Estimated by a model fitted to DFT

At the estimated r2SCAN+rVV10 level, a film of MoP (0001) (P-6m2) on Cu2ZnSiS4 (010) (Pmn2_1) (remark: this method failed a lab check: work of separation) shows a work of separation of 2.12 J/m2.

At the estimated r2SCAN+rVV10 level, a film of Ti5Al2C3 (0001) (R-3m) on CaWO4 (001) (I4_1/a) (remark: this method failed a lab check: work of separation) shows a work of separation of 2.52 J/m2.

According to estimated r2SCAN+rVV10, a film of Zr3AlN (001) (Cmcm) on KCl (100) (Fm-3m) (remark: this method failed a lab check: work of separation) has a work of separation of 0.46 J/m2.

According to estimated r2SCAN+rVV10, a film of Al (110) (Fm-3m) on YSi2 (103) (I4_1/amd) has a work of separation of 1.38 J/m2.

According to estimated r2SCAN+rVV10, a film of Hf2Si (001) (I4/mcm) on ScAl3 (100) (Pm-3m) has a work of separation of 3.96 J/m2.

At the estimated r2SCAN+rVV10 level, a film of LaMg3 (100) (Fm-3m) on Mo2N (001) (I4_1/amd) shows a work of separation of 2.45 J/m2.

According to estimated r2SCAN+rVV10, Ag (111) on a fluorite-structured BaF2 (111) substrate (remark: this method failed a lab check: a work of adhesion's change between two substrates) has a work of separation of 0.44 J/m2.

At the estimated r2SCAN+rVV10 level, a film of PtTe2 (0001) (P-3m1) on ZrTe (10-11) (P-6m2) shows a work of separation of 1.54 J/m2.